Estimates, from a fitted model

# ML-estimated bandgap [electron volts]; ML-estimated Debye temperature θ_D [K]; ML-estimated thermal conductivity [W/m·K]
ScSeF, 2.5 340 4.84
ZrSe1.95S0.05, 1.1 220 5.2
Cs2SnIF5, 3.1 150 0.92
Si0.96V0.04O2, 4.2 580 6.0
ZnCd3SnSb4, 0.41 190 1.31
Ba2GeAs4S10 (P4_2/mbc), 2.4 220 0.79
KInTe3S8, 1.9 180 0.81
Pd2SmTaO6, 1.7 370 3.39